ML estimates for known or invented materials.

ML-r2SCAN meta-GGA gives Ba2NdBiO6 (C2/m, no. 12) a conduction-band effective mass of 0.56 m0.
ML-r²SCAN+rVV10 predicts that GdSbI6 (C2) has a conduction-band effective mass of 5.0 m0.
ML-r²SCAN+rVV10 predicts that Sr2EuNCl3 (P-1, no. 2) has a conduction-band effective mass of 0.63 m0.
ML-r²SCAN+rVV10 predicts that Ba2ScSbO6 (Fm-3m) has a conduction-band effective mass of 0.60 m0.
ML-r²SCAN+U gives Ni15MoO32 (C2/m, no. 12) a conduction-band effective mass of 2.19 m0.
ML-r2SCAN meta-GGA gives FrScAgSbO5 (Pc, no. 7) a conduction-band effective mass of 0.46 m0.
ML-r2SCAN meta-GGA gives Ca12LaY2Bi3Te12 (I4/m) a conduction-band effective mass of 0.41 m0.
ML-r²SCAN+rVV10 gives KSrIBrCl (P2_1/m, no. 11) a conduction-band effective mass of 0.44 m0.